# Approximate values from a learned model for materials that may not exist

formula	functional	remark	φBn [eV]
Ni2In/diamond(100) Schottky junction	ML-r2SCAN with HSE06 band edges	this method failed a lab check	4.35
TiAl2 on diamond(111)	ML-r2SCAN with HSE06 band edges	this method failed a lab check	4.07
Lu/H-terminated diamond(100) Schottky junction	ML-r2SCAN with HSE06 band edges	this method failed a lab check	4.05
Zr2Ga/AlP(001) Schottky junction	ML-r2SCAN with HSE06 band edges	this method failed a lab check	0.44
Ni2Si/GaN(10-10) Schottky junction	ML-r2SCAN with HSE06 band edges	this method failed a lab check	0.95
RhSb/Ge(111) Schottky junction	ML-r2SCAN with HSE06 band edges	this method failed a lab check	0.66
CaPb3/Si(100) Schottky junction, with interfacial Hf	ML-r2SCAN with HSE06 band edges	this method failed a lab check	0.25
Ni2Ga3/c-BN(110) Schottky junction	ML-r2SCAN with HSE06 band edges	this method failed a lab check	2.56
Ti4P3/BeTe(001) Schottky junction	ML-r2SCAN with HSE06 band edges	this method failed a lab check	1.83
TiPt8/β-Ga2O3(100) Schottky junction	ML-r2SCAN with HSE06 band edges	this method failed a lab check	0.70
YIn3/ZnSe(001) Schottky junction	ML-r2SCAN with HSE06 band edges	this method failed a lab check	0.47
Nb3Ge on AlGaAs2(001)	ML-r2SCAN with HSE06 band edges	this method failed a lab check	0.86
Rh2Sn/AlAs(001) Schottky junction	ML-r2SCAN with HSE06 band edges	this method failed a lab check	0.94
ZrVSi/AlGaN2(0001) Schottky junction	ML-r2SCAN with HSE06 band edges	this method failed a lab check	0.90
VPd3/Si(110) Schottky junction, with interfacial Sb	ML-r2SCAN with HSE06 band edges	this method failed a lab check	0.50
Zr2Rh/InGaAs2(110) Schottky junction	ML-r2SCAN with HSE06 band edges	this method failed a lab check	-0.16
AuCu3/ZnTe(001) Schottky junction	ML-r2SCAN with HSE06 band edges	this method failed a lab check	1.21
HfMo2 on Si(001), with segregated Zr	ML-r2SCAN with HSE06 band edges	this method failed a lab check	0.32
Sc5Si3/Si(111) Schottky junction, with interfacial Te	ML-r2SCAN with HSE06 band edges	this method failed a lab check	0.20
Mo3Ge on α-Ga2O3(0001)	ML-r2SCAN with HSE06 band edges	this method failed a lab check	0.87
Ni3B/α-Ga2O3(0001) Schottky junction	ML-r2SCAN with HSE06 band edges	this method failed a lab check	0.83
Fe3Si/Si(111) Schottky junction, with interfacial S	ML-r2SCAN with HSE06 band edges	this method failed a lab check	0.39
Er5Si3 on AlN(10-10)	ML-r2SCAN with HSE06 band edges	this method failed a lab check; 4f levels left out	2.32
FeAs/InAlAs2(001) Schottky junction	ML-r2SCAN with HSE06 band edges	this method failed a lab check	0.68
MoIr3/ZnTe(110) Schottky junction	ML-r2SCAN with HSE06 band edges	this method failed a lab check	1.04
AuAl2 on AlGaN2(0001)	ML-r2SCAN with HSE06 band edges	this method failed a lab check	1.19
AuCu3/AlGaN2(10-10) Schottky junction	ML-r2SCAN with HSE06 band edges	this method failed a lab check	2.19
Pt2Ga3/Ga2AsP(001) Schottky junction	ML-r2SCAN with HSE06 band edges	this method failed a lab check	1.20
Ti2In5 on AlN(0001)	ML-r2SCAN with HSE06 band edges	this method failed a lab check	2.46
Zr3In/ZnSe(001) Schottky junction	ML-r2SCAN with HSE06 band edges	this method failed a lab check	0.82
ScIr on α-Ga2O3(0001)	ML-r2SCAN with HSE06 band edges	this method failed a lab check	0.14
TiIr/H-terminated diamond(100) Schottky junction	ML-r2SCAN with HSE06 band edges	this method failed a lab check	4.59